Estimates from a network trained on simulations for possibly hypothetical materials (not first-principles results)

ML-r2SCAN run on BaPdIn (space group C2/m) finished: B/G = 2.21
ML-HSE06 run on La2ZnZrO6 (space group P2_1/c), O vacancy (remark: further charges may be stable) finished: charge-state transition level (+/0) under the CBM = 2.10 eV
ML-r2SCAN run on BaIrAgSn2 (space group P4/mmm) finished: reflectivity for light of wavelength 450 nm = 44.0 %
ML-r2SCAN run on Ca3Cu3(PO4)4 (space group P21/c) finished: longitudinal sound velocity vL = 6.18 km s⁻¹